Estimated by a model fitted to DFT

## P63/mmc Lu(10-10) on Fm-3m Al(100)
surrogate r²SCAN+rVV10 results
work of separation: 2.85 J/m^2

## AgMg(110) on LaPO4(001) (monazite structure)
surrogate r²SCAN+rVV10 results
remark: this method failed a lab check: a work of adhesion's change between two substrates
work of separation: 0.76 J/m^2

## β-W(110)/SrPd2(111) junction
surrogate r²SCAN+rVV10 results
work of separation: 2.68 J/m^2

## Im-3m Nb(110) on I4/mmm Sm2O2Te(103)
surrogate r²SCAN+rVV10 results
remark: this method failed a lab check: work of separation
work of separation: 1.92 J/m^2

## Nb5Si3(100)/FeNi3(100) junction
surrogate r²SCAN+rVV10 results
work of separation: 4.86 J/m^2

## ScNi2(110)/hexagonal CdSe(11-20) junction
surrogate r²SCAN+rVV10 results
remark: this method failed a lab check: work of separation
work of separation: 2 J/m^2

## TiIr3(110)/TiAl3(112) junction
surrogate r²SCAN+rVV10 results
work of separation: 4.88 J/m^2

## Mo2N(001)/GaO2H(100) junction
surrogate r²SCAN+rVV10 results
remark: this method failed a lab check: work of separation
work of separation: 1.26 J/m^2

## Cu3Sn(100)/4H SiC(10-10) junction
surrogate r²SCAN+rVV10 results
remark: this method failed a lab check: work of separation
work of separation: 2.38 J/m^2

## Cmce Ga(001) on I4/mmm In(101)
surrogate r²SCAN+rVV10 results
work of separation: 1.05 J/m^2

## NbO(110)/Cu(001) interface
surrogate r²SCAN+rVV10 results
remark: this method has passed no lab check, and failed one on pairs that react
work of separation: 2.61 J/m^2

## Au(111)/Co2MnGa(111) junction
surrogate r²SCAN+rVV10 results
work of separation: 3.22 J/m^2

## FeAl6(100)/CsH(100) junction
surrogate r²SCAN+rVV10 results
remark: this method failed a lab check: work of separation
work of separation: 0.64 J/m^2

## Ti2GaC(10-10)/HgCdTe2(112) [zincblende (110)] junction
surrogate r²SCAN+rVV10 results
remark: this method failed a lab check: work of separation
work of separation: 1.14 J/m^2

## MoP(10-11)/ScGe(111) junction
surrogate r²SCAN+rVV10 results
work of separation: 3.04 J/m^2

## AuZn(110)/ZnSnSb2(110) junction
surrogate r²SCAN+rVV10 results
remark: this method failed a lab check: work of separation
work of separation: 1.26 J/m^2

## Im-3m Cr(110) on R-3m Ca2PI(10-14)
surrogate r²SCAN+rVV10 results
remark: this method failed a lab check: work of separation
work of separation: 1.6 J/m^2

## Ce(001) on Ta2O5(100) (B-type pentoxide structure)
surrogate r²SCAN+rVV10 results
remark: this method failed a lab check: a work of adhesion's change between two substrates
work of separation: 1.86 J/m^2

## hexagonal La(0001)/WSi2(110) junction
surrogate r²SCAN+rVV10 results
work of separation: 2.99 J/m^2

## LiGa(110)/Ba3SnO(110) junction
surrogate r²SCAN+rVV10 results
work of separation: 0.8 J/m^2

## Ba2Nb5O9(001)/YSi(001) junction
surrogate r²SCAN+rVV10 results
work of separation: 1.48 J/m^2

## P63/mmc WB2(10-12) on P63/mmc V2GaC(0001)
surrogate r²SCAN+rVV10 results
work of separation: 5.22 J/m^2

## I-4 Zr3Te(110) on Pm-3m Pd3Sn(110)
surrogate r²SCAN+rVV10 results
work of separation: 4.59 J/m^2

## I-4 ZnGa2S4(100) on Ibam Ba2ZnBi2(010)
surrogate r²SCAN+rVV10 results
work of separation: 0.6 J/m^2